Calculated results with some random noise added

With approximate HSE06, we obtain for a nearest-neighbor pair of an Y atom occupying a Hf site and Ti substituting for Hf in HfO2 [Pca21] a binding energy (Fermi level at mid-gap) of -0.07 eV.

Calculations on N_P bound to a nearest-neighbour P vacancy, q = -1 in GaP (zinc-blende) with approximate HSE06 yield a migration barrier (in all three dimensions) of 2.01 eV.

Calculations on a complex of magnesium on the silicon site and interstitial oxygen in β-Si3N4 with approximate HSE06 (remark: Mg_Si–O_i(0) can rearrange into a lower defect; Mg_Si–O_i can rearrange into a lower defect) yield an energy gain upon Mg_Si(0) + O_i(0) → Mg_Si–O_i(0) of 1.33 eV.

With approximate HSE06, we obtain for Sc on Ga's site next to interstitial N in alpha-GaN a charge transition level (0/-1) below the conduction band minimum of 1.03 eV.

Calculations on Al on Y's site next to N on O's site in cubic Y2O3 with approximate HSE06 yield a transition level below conduction band (+3/+2) of 3.8 eV.

Calculations on an empty O lattice site paired with an extra H atom between lattice sites at nearest-neighbour distance in hafnon, HfSiO4 with approximate HSE06 yield a binding energy for E_F pinned at the valence band's top of 0.11 eV.

Calculations on the nearest-neighbour configuration of S at a site normally held by C and Ge occupying one Si site in 4H-SiC with approximate HSE06 yield an energy gain upon Ge_Si(0) + S_C(+1) → Ge_Si–S_C(+1) of -0.14 eV.

With approximate HSE06, we obtain for the Mg-on-Ga substitution with the Ca-on-Ga substitution as its nearest neighbour in β-Ga2O3 (remark: the host may rearrange around Ca_Ga–Mg_Ga(+1)) a binding energy (positive if they attract) (Fermi level at the host's own trapped hole's level) of 0.17 eV.